crystal & symmetry & case & functional & remark & result \\
\hline
IrZn2Sb & P-1 & - & ML-r2SCAN+rVV10 & - & estimated energy band gap 0.00 eV \\
hexagonal MoTe$_2$(0001) covered by orthorhombic CaAg(001) & - & - & ML-r2SCAN+rVV10 & this method failed a lab check & work of separation 0.78 J m-2 \\
Nb$_2$PtSe$_6$ & C2/m & - & ML-HSE06 hybrid DFT & - & estimated energy band gap 0.00 eV \\
LiF(110)–La(001) interface & - & - & ML-r2SCAN+rVV10 with HSE06 band edges & - & electron injection barrier 4.16 eV \\
B-doped Ni at 650 K & - & - & ML-r2SCAN meta-GGA & - & ΔG$_{seg}$ at grain boundaries -1.61 eV \\
Ca$_6$Mg$_4$Zr$_{20}$Ge$_6$C$_9$O$_{15}$ & P2$_1$/m & (011) surface plane & an ML model of the study of adsorption in HSE06 (starting from r2SCAN's structures) & - & E$_{ads}$(O) from HSE06 -1.71 eV \\
WSSe monolayer (Se side down)/Pd(100) & - & - & ML-r2SCAN+rVV10 & - & unrelaxed W$_{sep}$ 1.32 J m-2 \\
Sc$_4$Si$_2$GeTe$_4$S & Pm & - & ML-HSE06 hybrid DFT & - & estimated energy band gap 0.00 eV \\